Estimates for ideal, clean interfaces

## NiTe2 (0001)/ZrRh3 (110)
estimated r²SCAN+rVV10 results
work of separation (WoS): 2.57 J/m²

## Al(111) on Si-ended CoSi(111) (FeSi structure)
estimated r²SCAN+rVV10 results
remark: this method has passed no lab check, and failed one on pairs that react
interfacial cleavage energy: 3.08 J/m²

## Mg3NF3 (100)/LiCl (100)
estimated r²SCAN+rVV10 results
work of separation (WoS): 0.41 J/m²

## Fm-3m Cu(111) on P63/mmc Ti2AlN(10-10)
estimated r²SCAN+rVV10 results
work of separation (WoS): 2.12 J/m²

## CuAu(101) on S-ended Ti2SC(0001) (211 MAX structure)
estimated r²SCAN+rVV10 results
remark: this method has passed no lab check, and failed one on pairs that react
interfacial cleavage energy: 1.46 J/m²

## NdS (100)/HoTl (110)
estimated r²SCAN+rVV10 results
work of separation (WoS): 1.17 J/m²

## film of La (001) on Ta-terminated tungsten carbide-type TaN (10−12)
estimated r²SCAN+rVV10 results
remark: this method has passed no lab check, and failed one on pairs that react
interfacial cleavage energy: 2.71 J/m²

## YB12 (100)/Nb (110)
estimated r²SCAN+rVV10 results
work of separation (WoS): 4.8 J/m²

## VNi3 (001)/monoclinic HfZrO4 (001) [ferroelectric hafnia (100)]
estimated r²SCAN+rVV10 results
remark: this method failed a lab check: work of separation
work of separation (WoS): 3.07 J/m²

## hexagonal Co (10-10)/LiPd (10-11)
estimated r²SCAN+rVV10 results
work of separation (WoS): 2.74 J/m²

## Pnnm NiSb2(101) on P-4m2 InGaSb2(001) [zincblende (100)]
estimated r²SCAN+rVV10 results
remark: this method failed a lab check: work of separation
work of separation (WoS): 1.06 J/m²

## Ga(010) on Ta2Si(112) (CuAl2 structure)
estimated r²SCAN+rVV10 results
remark: this method has passed no lab check, and failed one on pairs that react
interfacial cleavage energy: 2.9 J/m²

## CrB4 (100)/LaMg (110)
estimated r²SCAN+rVV10 results
work of separation (WoS): 3.67 J/m²

## TaSi2 (0001)/CuAu (101)
estimated r²SCAN+rVV10 results
work of separation (WoS): 3 J/m²

## PdGe (101)/SiO2 (110) (I-42d)
estimated r²SCAN+rVV10 results
remark: this method failed a lab check: work of separation
work of separation (WoS): 1.24 J/m²

## Co2Si (100)/RbErO2 (10-14)
estimated r²SCAN+rVV10 results
remark: this method failed a lab check: work of separation
work of separation (WoS): 1.71 J/m²

## P21/m NbSe3(001) on I4/mmm Ca4As2O(001)
estimated r²SCAN+rVV10 results
remark: this method failed a lab check: work of separation
work of separation (WoS): 0.74 J/m²

## V (110)/LiO (0001)
estimated r²SCAN+rVV10 results
remark: this method failed a lab check: work of separation
work of separation (WoS): 0.95 J/m²

## P4/mbm Ta3B2(111) on Cmcm YGe(001)
estimated r²SCAN+rVV10 results
work of separation (WoS): 2.96 J/m²

## Li2O (111)/K2HgO2 (001)
estimated r²SCAN+rVV10 results
work of separation (WoS): 0.39 J/m²

## P21/c ZrO2(110) on P-3m1 ZrS2(0001)
estimated r²SCAN+rVV10 results
work of separation (WoS): 0.49 J/m²

## Pmn21 AgCu2PS4(010) on R-3m Sb2Te3(0001)
estimated r²SCAN+rVV10 results
work of separation (WoS): 0.32 J/m²

## Pa (101)/Pt2Te3 (0001)
estimated r²SCAN+rVV10 results
work of separation (WoS): 1.89 J/m²

## P63/mmc CrSb(10-10) on Pnma TiB(101)
estimated r²SCAN+rVV10 results
work of separation (WoS): 2.61 J/m²